The following values are all machine-learning estimates of the named functional's results, rather than calculations or measurements. Some random noise has been added.

With exchange and correlation described by ML-r2SCAN+rVV10, the work of adhesion (energy per area to part the interface into relaxed surfaces, leaving the impurity where the energy is lower) for the W(110)/matlockite-type LaOBr(001) interface with F at an areal density of 2.3 nm^-2 (remark: this method failed a lab check: a work of adhesion's change between two substrates) is about 0.6 J/m².
For the TiN(001)/Pd2Si(11-21) (Fe2P structure) boundary decorated with S at an areal density of 4.7 nm^-2 (remark: this method has passed no lab check, and failed one on pairs that react), the impurity-modified work of separation expected from ML-r2SCAN+rVV10 is 1.2 J/m2.
ML-r2SCAN work of adhesion (energy per area to part the interface into relaxed surfaces, leaving the impurity where the energy is lower) for a layer of Zn(0001) on a substrate of β-YF3-type YF3(010) with a sheet density of 7.2e14 F atoms per cm² sandwiched between them (remark: not checked against measurements): 0.7 J/m2.
Next is the Sb(0001)/calcium hexaboride-type YB6(111) interface with 9.5 atoms of F per square nanometre (remark: this method has passed no lab check, and failed one on pairs that react), where ML-r2SCAN+rVV10 puts the work of separation (relaxed, with the impurity staying on whichever surface gives the lower energy) at 0.3 J/m².
With the ML-r2SCAN functional, the separation energy per unit area (after relaxation, impurity kept on the side that minimizes the energy) for Sr(111)/N-ended Ta2N(-12-11) (ε-Fe2N structure) with N at a dose of 1.2e15 cm^-2 between film and substrate (remark: not checked against measurements) works out to about 2.2 J/m².
Turning to TiN(001) bonded to TiB(210) (FeB structure) with 6.4e14 N atoms per square centimetre in between (remark: this method has passed no lab check, and failed one on pairs that react), the ML-r2SCAN+rVV10 relaxed separation work (lower of the values for leaving the impurity on the film or on the substrate) amounts to about 0.3 J/m².
Going by ML-r2SCAN+rVV10, the film-substrate work of separation (including relaxation, with the impurity remaining on the surface where it is more stable) for Y-ended aluminium diboride-type YB2(11-21) covered first with Ti at a dose of 1.2e15 cm^-2 and then with NiAl(110) (remark: this method has passed no lab check, and failed one on pairs that react) should be 2.9 J/m².
What does ML-r2SCAN+rVV10 give for the relaxed separation work of a film of Ag(001) on TiN(110) (rock salt structure) with N at an areal density of 11.9 nm^-2 at the interface (remark: this method has passed no lab check, and failed one on pairs that react)? 1.43 J/m².
For K(110) bonded to Ta-ended TaN(0001) (tungsten carbide structure) with S at an areal density of 5.0 nm^-2 in between (remark: this method has passed no lab check, and failed one on pairs that react), the ML-r2SCAN+rVV10 relaxed work of separation is 1.0 J/m2.
With exchange and correlation described by ML-r2SCAN+rVV10, the relaxed film-substrate work of separation for a film of Cu(111) on AlF3(01-12) (rhombohedral trifluoride structure) with P at an areal density of 4.2 nm^-2 at the interface (remark: this method failed a lab check: a work of adhesion's change between two substrates) is 0.56 J/m2.
The ML-r2SCAN+rVV10 functional places the work of adhesion (energy per area to part the interface into relaxed surfaces, leaving the impurity where the energy is lower) for the Pd(111)/MgAl2O4(001) (spinel structure) stack with 9.2e14 Ti atoms per square centimetre between the layers (remark: this method failed a lab check: a work of adhesion's change between two substrates) at about 1.8 J/m².
Based on ML-r2SCAN, the relaxed work of adhesion for spinel-type MgAl2O4(001) covered first with Ti at a dose of 9.2e14 cm^-2 and then with Sc(0001) (remark: not checked against measurements) is estimated at 1.4 J/m2.
What does ML-r2SCAN give for the relaxed work of separation (cost per unit area of detaching the film, with the impurity on the more favourable face) of Rh(001) in contact with LaScO3(100) (orthorhombic perovskite structure) across an interface containing B at a coverage of 1/2 ML (remark: not checked against measurements)? 1.02 J/m².
In ML-r2SCAN, the relaxed separation work (lower of the values for leaving the impurity on the film or on the substrate) associated with Bi(0001) on ZrO2(001) (baddeleyite structure) with N at 12.1 atoms per nm² between them (remark: not checked against measurements) is 0.1 J/m².
In ML-r2SCAN, the relaxed work of separation (impurity left on the energetically preferred surface) associated with a film of Ag(001) on Nb2O5(111) (B-type pentoxide structure) with 1/2 ML of Cl at the interface (remark: not checked against measurements) is 0.1 J/m².
According to ML-r2SCAN, the impurity-modified work of separation for Au(001) on VN(110) (rock salt structure) with 7.0e14 atoms/cm² of B trapped beneath the film (remark: not checked against measurements) equals about 1.9 J/m2.
When an overlayer of Ir(111) on ZrO2(-111) (baddeleyite structure) with C at a dose of 4.5e14 cm^-2 at the buried interface (remark: this method failed a lab check: a work of adhesion's change between two substrates) is treated with ML-r2SCAN+rVV10, the work of separation after relaxation is 1.2 J/m2.
Density functional theory with ML-r2SCAN+rVV10 puts the interfacial work of separation for Bi(0001)/V-ended 211 MAX-type V2AlC(0001) with a sheet density of 9.6e14 B atoms per cm² between film and substrate (remark: this method has passed no lab check, and failed one on pairs that react) at 1.3 J/m².
